Estimates for ideal, clean interfaces

According to estimated r2SCAN+rVV10, I41/amd Sn(110) on P6/mmm AlB2(0001) has a work of separation of 1.34 J/m².